Task: estimate the ML-r²SCAN with HSE06 band edges result for InGaP2(110) covered by Ti5Ge3 (remark: this method failed a lab check).
Answer: electron barrier 0.8 eV

Q: What does ML-r²SCAN with HSE06 band edges give for InAlP2(001) covered by ScAs (remark: this method failed a lab check)?
A: The electron barrier is 1.1 eV.